Surrogate-model predictions

crystal	symmetry	system	theory	remark	result
TaN	-	B_N-V_N pair, WC-type	ML-predicted r2SCAN	-	rate-limiting migration barrier 4.52 eV
baddeleyite (ZrO2)	-	Nb-on-Zr substitution paired with the Mg_Zr substitutional defect at nearest-neighbour distance	ML-predicted HSE06	-	binding energy (attraction positive) for Mg_Zr(+1) + Nb_Zr(+1) → Mg_Zr–Nb_Zr(+2) 0.03 eV
θ-Al2O3	-	+1 state of mobile interstitial Co	ML-estimated r2SCAN	-	migration barrier 0.26 eV
zinc-blende CdTe	F-43m	Ag_Cd-F_Te pair	surrogate HSE06	-	binding energy, neutral complex from neutral partners 1.97 eV
SiC	P63mc	substitutional Ta on the Si sublattice diffusing with a Si vacancy [+2], 4H	ML-estimated r2SCAN	-	migration barrier 5.2 eV
h-BN	-	F_N-Fe_B complex	ML-HSE06	-	binding energy (attraction positive) for F_N(+1) + Fe_B(0) → F_N–Fe_B(+1) 3.59 eV
diamond-cubic Ge	Fd-3m	S_Ge-Te_Ge pair	ML-predicted HSE06	shallow levels aren't counted	transition level above valence band (+2/0) 0.65 eV
monoclinic HfO2	-	nearest-neighbour configuration of the O interstitial and As on the O sublattice	ML-predicted HSE06	-	binding energy for all-neutral constituents 2.71 eV